Machine-learning estimates for real and hypothetical materials (not first-principles results):

BaZr5O11 (P21/c) was studied in ML-r²SCANh, where its static dielectric constant equals 20.1.

Within ML-r²SCAN and r²SCAN+rVV10, RbErTl6Se2S15 (R-3m) is found to have a static dielectric constant of 18.6.

trigonal Zr3Y2Na4Sb2O16 (P3, No. 143) was studied in ML-DFT-HSE06, where its static dielectric constant equals 18.9.

Within ML-r²SCAN and r²SCAN+rVV10, MgZn4Te5 (P1) is found to have a static dielectric constant of 9.6.

Within ML-r²SCAN and r²SCAN+rVV10, orthorhombic Sr3SeS2 (Immm, No. 71) is found to have a static dielectric constant of 10.4.

Within ML-r²SCAN and r²SCAN+rVV10, rhombohedral Ca3SrGe2As4 (R-3, No. 148) is found to have a static dielectric constant of 16.4.

Within ML-DFT-r2SCAN, CuCo4InS8 (F-43m) is found to have a static dielectric constant of 14.0.

Within ML-r²SCANh, orthorhombic Mn2TmO5 (Pbam, No. 55) is found to have a static dielectric constant of 14.4.

Within ML-r²SCAN and r²SCAN+rVV10, trigonal Mg4CdO5 (P3m1, No. 156) is found to have a static dielectric constant of 7.4.

tetragonal Zn5SSe4 (I-4m2, No. 119) was studied in ML-r²SCANh, where its static dielectric constant equals 9.0.

Within ML-DFT-r2SCAN, tetragonal Nb2EuCsO7 (P4/mmm, No. 123) is found to have a static dielectric constant of 57.0.

Within ML-r²SCAN and r²SCAN+rVV10, cubic LaSr3P3 (P213, No. 198) is found to have a static dielectric constant of 22.5.